The ML-estimated lattice constant a of LaLiSeS [R-3m, rhombohedral] is generally given as 4.470 ångströms.